# Estimates from a network trained on simulations for possibly hypothetical materials (not calculations)

Q: What does ML-r²SCAN give for MgCu2Ag (P4mm)?
A: The solar absorptance of an opaque sample is 17.4 %.

Q: What does ML-r²SCAN give for CaSc4Ga5 (P4/mmm)?
A: The density is 4.75 g/cm3.

Task: estimate the ML-r²SCAN result for Er2Ti3Cr2InCo4C8 (Cm).
Answer: electronic density of states at the Fermi level N(EF) 0.343 per eV per atom

Q: What does ML-r²SCAN give for Al2In2B2P4O16(OH)2 (P-1)?
A: The elastic modulus is 162 GPa.

Task: estimate the ML-r²SCAN result for HfPdPtAu (I-4m2).
Answer: ε2^inter(5 eV) 10.9

Task: estimate the ML-r²SCAN result for Ba9Y2Sc4Cl6O15 (Imm2).
Answer: energy separation to the next conduction band 0.24 eV

Q: What does ML-r2SCAN+rVV10 give for a neutral bromine vacancy (V_{Br}) in NbBr4 (C2/c) (Br-rich)?
A: The net magnetic moment change Δμ is 1.05 μB.

Q: What does ML-r2SCAN+U give for SrCo2(AsO4)2 (P21/c)?
A: The energy separation to the next conduction band of the same spin is 0.33 eV.

Task: estimate the ML-r2SCAN + SOC result for Na2Li2Ca8BiSb3O4 (Pmmm).
Answer: SOC-induced conduction-band spin splitting 0.0 meV

Task: estimate the ML-r²SCAN result for La2Pd4WP3 (P-62m).
Answer: solar absorptance of an opaque sample 50.3 %

Q: What does ML-r²SCAN give for Ba2SnSe3F2 (Pnma) (at 300 K)?
A: The median vg of heat-carrying phonons is 1.80 km s⁻¹.

Task: estimate the ML-r²SCAN result for V12Rh3Pt (Pmmm).
Answer: net magnetic moment μ 0.001 Bohr magnetons per atom

Q: What does ML-r2SCAN+rVV10 give for PtGaIn (F-43m)?
A: The density is 10.8 g/cm3.

Q: What does ML-r²SCAN give for Gd3Lu13O24 (P1) (at 300 K)?
A: The off-diagonal contribution to lattice thermal conductivity in percent is 5.4.

Q: What does ML-r2SCAN+rVV10 shifted to the HSE06 gap give for FrRbAg3Br5 (C2/m)?
A: The ideal solar cell efficiency η (thickness L = 0.5 μm, direct absorption) is 1.5 %.

Q: What does ML-r²SCAN give for HfIn3Ag2BS9 (Cc)?
A: The maximum thickness-mode electromechanical coupling coefficient k_t² is 2.70 %.

Task: estimate the ML-r²SCAN result for WNi3Fe (P21/m).
Answer: ε2^inter(1.25 eV) 39.5

Task: estimate the ML-r²SCAN result for CrInCuPd6 (I422).
Answer: electronic density of states at the Fermi level N(EF) 0.64 per eV per atom

Task: estimate the ML-r²SCAN result for Ra2ZnGe2OS6 (P-421m).
Answer: ratio of bulk to shear moduli (K/G) 2.09

Task: estimate the ML-r2SCAN with HSE06 band edges result for the VIr/Si(111) interface, with interfacial Ir (remark: this method failed a lab check).
Answer: φBp 0.42 eV

Task: estimate the ML-r²SCAN result for Ga4In5 (I4/mmm).
Answer: bare Drude plasma energy 9.70 eV

Q: What does ML-r²SCAN give for LaYPtSi3 (Imm2)?
A: The elastic tensor component C44 is 55.6 GPa.

Task: estimate the ML-r2SCAN+rVV10 result for C14F18O10S2 (P-1).
Answer: average acoustic velocity 1.85 km s⁻¹

Q: What does ML-r²SCAN give for LiCrSnS4 (Imma)?
A: The phonon free energy Fph(100 K) is 43.4 meV per atom.